Machine-learning estimates (not simulated directly).

When a neutral S-site vacancy (V_S) in Na2Pt3S4 (#70) (S-rich growth conditions) is calculated with ML-DFT-r2SCAN, the defect formation enthalpy ΔHf is 2.5 eV.

When Mg migration by the interstitial mechanism in Mg3CdO4 (Cm) (charge: 2, path: the easiest) is calculated with ML-HSE06 on a learned potential's paths, the migration energy barrier is 0.9 eV.

When the (111) surface of SrAcIn2 (Fm-3m) is calculated with ML-DFT-r2SCAN, the work function φ is 3.0 eV.

When the (11-1) surface of DySbO4 (P21/c) (from the bulk band edges) is calculated with ML-DFT-r2SCAN (remark: 4f levels left out), the ionization potential (IP) is 7.5 eV.

When As4Ba3Ga2(101) (#15) is calculated with ML-r²SCAN+rVV10, the ionization potential (IP) is 3.6 eV.

When Al15Fe2LaV3Zn3 (#123) is calculated with ML-DFT-r2SCAN, the estimated VBM–CBM gap is 0.0 eV.

We ran ML-r²SCAN+rVV10 on Ag3Rb3Sb2(0001) (#166) and found that its ionization potential (IP) is 2.8 eV.

When the Sr0.5Pb0.5Sn0.75Ti0.25O3/CaHfO3 heterojunction, pseudomorphic on LaScO3(001) is calculated with an ML model of a dielectric-dependent hybrid with spin–orbit coupling (remark: this method failed a lab check), the conduction band lineup (CaHfO3 measured from Sr0.5Pb0.5Sn0.75Ti0.25O3) is 1.8 eV.

We ran ML-DFT-r2SCAN on B2Li6O12Pd3(110) (#65) and found that its specific surface energy is 1.0 J/m2.

We ran ML-r²SCAN with HSE06 band edges on the H interstitial (H_i) in O4SeTe (#9) (in the growth regime where the defect forms most readily) (remark: further charges may be stable) and found that its defect formation energy at mid-gap is 0.8 eV.

When a-Ga–P–Se (55 at.% Ga, 4 at.% P and 41 at.% Se) is calculated with ML-r²SCAN with HSE06's shift (remark: a learned potential made the glass; this method failed a lab check), the estimated Tauc bandgap Eg is 1.2 eV.

When amorphous Si58Ti23Mo12B7 oxide is calculated with ML-r²SCAN+rVV10 (remark: a learned potential made the glass), the energy of formation is -2.9 eV per atom.